At the ML-r2SCAN+rVV10 level, a (112)-oriented Zn₂TeS surface (P4̄m2, No. 115) shows an E_surf of 0.5 J m-2.

According to ML-r²SCAN, a (112̄1)-oriented BaNi₂O₃ surface (P3̄m1, No. 164) has an E_surf of 0.6 J m-2.

According to ML-r²SCAN, a Be₃Hf/a-HfSiO₄ gate stack (remark: a learned potential made the glass) has a work per unit area to separate the interface without relaxation of 2.5 J m-2.

According to ML-r²SCAN, Cu₃Pt₂Mg₃ (I4̄2m, No. 121) has a ħω_p of 5.9 eV.